Formula	Theory	Remark	Hole barrier from the first layer into the second [eV]
NaNbO3/LaAlO3 on SrTiO3(001)	an ML model of a dielectric-dependent hybrid with spin–orbit coupling	this method failed a lab check	-0.1
Ca₀.₅Pb₀.₅Hf₀.₂₅Sn₀.₇₅O₃/SrSnO₃ heterojunction on a (001) Ba₀.₅Sr₀.₅HfO₃ substrate	an ML model of a dielectric-dependent hybrid with spin–orbit coupling	this method failed a lab check	1.2